# Approximate values from a learned model for materials that may not exist

compound, symmetry, method, formation energy [eV per atom]
rhombohedral KH7Mn3O3, R3, ML-r²SCAN+rVV10, -0.9
trigonal BaHfBr6 (barium hafnium bromide), P-31c, ML-r²SCAN+rVV10, -1.9
monoclinic HfZrPtAs (hafnium zirconium platinum arsenide), P21/m, ML-r2SCAN, -1.1
tetragonal LiSr2IO6, I4/m, ML-r2SCAN, -2.0